Output of a DFT surrogate for possibly hypothetical materials (not simulated directly).

We ran ML-r2SCAN on BaMg on amorphous HfSiO4 with 7 O/nm² between them (remark: a learned potential made the glass; this method failed a lab check) and found that its effective work function is 3.63 eV.
We ran ML-HSE06 on glassy Al$_{0.51}$Ga$_{0.49}$O$_{0.75}$N$_{0.5}$ (remark: a learned potential made the glass) and found that its predicted gap with tail states is 3.42 eV.
We ran an ML model of a dielectric-dependent hybrid with spin–orbit coupling on β-Al0.75In0.25GaO3/β-Al1.5In0.5O3 on β-Al1.25In0.5Ga0.25O3(001) (remark: this method failed a lab check) and found that its hole barrier from the first layer into the second is 0.28 eV.
When amorphous Si78La10Y8Sc4 oxide is calculated with an ML model of a learned potential, the density is 2.88 g/cm³.